Estimated by a model fitted to DFT

According to ML-predicted r2SCAN+rVV10, I4/mmm MoSi2(101) on Fm-3m Mg2Sn(111) (remark: this method failed a lab check: work of separation) has a work of separation of 1.58 J m-2.